Output of a DFT surrogate for possibly hypothetical materials (not simulated directly).

When the (312) surface plane of Na₂B₂₉ in No. 44 is calculated with ML-r2SCAN meta-GGA, the surface formation energy is 2.07 J/m^2. When pyrochlore Lu₂Sn₂O₇(110) covered by cation-ordered rock-salt Li₃NbO₄(110) is calculated with ML-r²SCAN+rVV10 (remark: this method failed a lab check), the W_sep is 1.28 J/m^2. We ran ML-r2SCAN meta-GGA on the In_Te + Te_In antisite pair in In₉Te₂ in No. 36 (charge: 0) and found that its formation energy of a close antisite pair is 0.43 eV. We ran ML-r²SCAN+rVV10 with HSE06 band edges on monolayer α-In₂Se₃ (octahedral In down) supported on Mg(10-10) (remark: this method failed a lab check) and found that its φ_Bn is -0.40 eV. We ran ML-HSE06 hybrid DFT on a tellurium antisite on the magnesium site (Te(Mg)) in ordered Mg₀.₂₅Zn₀.₇₅Te in No. 215 (remark: further charges may be stable) and found that its trap level E_t − E_v (+1/0) is 0.65 eV. When BiSi₃ in No. 115 is calculated with ML-r2SCAN meta-GGA (remark: without LO-TO splitting), the top zone-centre optical mode is 446 cm⁻¹. We ran ML-r²SCAN+rVV10 on the (100) surface plane of Nb₂Te₂Ti in No. 12 and found that its surface formation energy is 0.62 J/m^2. When La₂Au₃Ga₂ in No. 63 is calculated with ML-r2SCAN meta-GGA, the formation enthalpy is -0.79 eV/atom. When RbHfTiN₃ in No. 63 is calculated with ML-r2SCAN meta-GGA, the effective mass of a hole (m*_h) is 0.59 m0. When YZn₈ in No. 139 is calculated with ML-r2SCAN meta-GGA, the estimated energy gap is 0.00 eV. When the (11-2) surface plane of Pd₁₃Si₂ in No. 2 is calculated with an ML model of the study of adsorption in HSE06 (starting from r²SCAN's structures), the O adsorption energy (HSE06) is 0.76 eV. We ran ML-r²SCAN+rVV10 with HSE06 band edges on cubic ScPdSb(110) grown on hexagonal WSe₂(0001) and found that its valence band lineup (ScPdSb measured from WSe₂) is 1.13 eV. We ran ML-r2SCAN meta-GGA on the (10-10) surface plane of RbSrScMoO₆ in No. 186 and found that its surface formation energy is 0.69 J/m^2. When a-(GeO₂)₀.₉₂₇(Y₂O₃)₀.₀₄₂(ZrO₂)₀.₀₃₁ is calculated with ML-r²SCAN with HSE06's shift (remark: a learned potential made the glass; this method failed a lab check), the estimated Tauc optical gap is 4.75 eV. When amorphous SiO2/HfO2 with an oxide layer of 75% Tl and 25% Ca is calculated with ML-r2SCAN meta-GGA (remark: a learned potential made the glass; this method failed a lab check; the HfO2 is largely crystalline), the threshold-voltage change (ΔV_TH) is -1.110 V. We ran ML-HSE06 hybrid DFT on the (10-1) surface of MnNb2O6 in C2/m (from the bulk band edges) and found that its ionization potential is 6.84 eV.